Estimated by a model fitted to DFT

According to ML-estimated HSE06, the Ti_Ga substitutional defect adjacent to O substituting for As in zinc-blende GaAs has a binding energy with the Fermi level at the conduction band's bottom of 0.75 eV.